Estimates for ideal, clean interfaces

## Bi(0001) on MoB2(01−12) (rhombohedral MoB2 structure)
estimated r2SCAN+rVV10 results
remark: this method has passed no lab check, and failed one on pairs that react
work of separation: 1.44 J/m²

## cubic boron phosphide (110) grown on hexagonal molybdenum diselenide (0001)
estimated r2SCAN+rVV10 results
work of separation: 0.31 J/m²

## cubic ScPt (111) grown on rhombohedral CaMgC2O6 (10-14)
estimated r2SCAN+rVV10 results
remark: this method failed a lab check: work of separation
work of separation: 1.28 J/m²

## orthorhombic barium metasilicate (001) grown on cubic boron arsenide (110)
estimated r2SCAN+rVV10 results
work of separation: 0.48 J/m²

## Pm-3m YAg(111) on C2/c ZnSiO3(100)
estimated r2SCAN+rVV10 results
remark: this method failed a lab check: work of separation
work of separation: 3.23 J/m²

## Pm-3m NbO(100) on Fd-3m LaRh2(100)
estimated r2SCAN+rVV10 results
work of separation: 3.58 J/m²

## lead (111)/nickel monosilicide (210) interface
estimated r2SCAN+rVV10 results
remark: this method has passed no lab check, and failed one on pairs that react
work of separation: 1.58 J/m²

## Pm-3m HoTl(110) on Pnnm CrB4(101)
estimated r2SCAN+rVV10 results
work of separation: 2.82 J/m²

## fcc lead (111) grown on trigonal Ti3O (0001)
estimated r2SCAN+rVV10 results
work of separation: 2.48 J/m²

## D0a TaNi3 (001) grown on tantalum nitride (10-10) (P-62m)
estimated r2SCAN+rVV10 results
work of separation: 4.43 J/m²

## cuprite cuprous oxide (111) grown on trigonal CaO2H2 (0001)
estimated r2SCAN+rVV10 results
work of separation: 0.4 J/m²

## hcp osmium (0001) grown on tetragonal molybdenum dioxide (001)
estimated r2SCAN+rVV10 results
work of separation: 2.4 J/m²